Estimated by a model fitted to DFT

formula & theory & separation work [J/m²] \\
\hline
tetragonal Hf2Ge(112)/cubic CoSi2(110) & ML-predicted r²SCAN+rVV10 & 3.71 \\